This document contains no calculations or measurements, only machine-learned estimates of what each named method would give. Some random noise has been added.

The binding energy (positive if they attract) (between neutral defects) for interstitial Fe next to interstitial N in rutile SnO2 (P42/mnm), according to ML-estimated HSE06, is about 3.4 eV.
For a system consisting of the C_N-Mnᵢ associate in sinoite (Si₂N₂O), the ML-estimated HSE06 complex binding energy (neutral defects, energy cost of separating the pair) is about 5.2 eV.
Turning to interstitial C next to interstitial H in alpha-quartz GeO2 (P3121), the ML-estimated HSE06 Eb (neutral defects, energy released on pairing) amounts to 3.24 eV.
What does ML-estimated HSE06 give for the binding energy (positive if they attract) (between neutral defects) of a vacancy of In next to interstitial Ta in zinc-blende InP (F-43m)? 4.65 eV.
The ML-estimated HSE06 prediction for the pair binding energy for neutral defects (energy cost of separating the pair) of interstitial Fe next to interstitial Zr in anatase TiO2 (I41/amd) is -0.1 eV.
For the binding energy of the complex for neutral pair from neutral constituents (positive means attraction) of the C–Hf complex (CO–HfSc) in cubic Sc2O3 (No. 206), ML-estimated HSE06 yields 3.2 eV.
Here the pair binding energy (neutral defects, positive = bound) for the Be_{Cd}–H_{i} pair in zinc-blende CdTe (F-43m) is given by ML-estimated HSE06 as about 0.7 eV.
The predicted binding energy E_b (neutral pair from neutral constituents, positive means attraction) for a close oxygen Frenkel pair (O_i–V_O) in cubic Y2O3, using ML-estimated HSE06, is 7.75 eV.
